# Output of a DFT surrogate for materials that may not exist (not calculations)

formula  space group  functional  remark  result
rhombohedral KLaTe2(0001) covered by hexagonal NiAs(10-10), fit 2  -  ML-r2SCAN+rVV10  this method failed a lab check  work of separation per unit area 0.31 J/m²
junction between InAs and In0.125Al0.875As0.125Sb0.875, pseudomorphic on GaSb(110)  -  ML-HSE06 + spin-orbit coupling  this method failed a lab check  conduction band offset ΔEc (positive if lower in InAs) 1.42 eV
junction between Si1−xGex (x = 0.78125) and Si1−xGex (x = 0.5), pseudomorphic on Si0.75Ge0.25(001)  -  ML-HSE06 + spin-orbit coupling  this method failed a lab check  conduction band offset ΔEc (positive if lower in Si0.21875Ge0.78125) -0.11 eV
rhombohedral Be4Cu6Ni2Ag(11-20)  R-3m, No. 166  ML-r2SCAN  -  work function φ 4.75 eV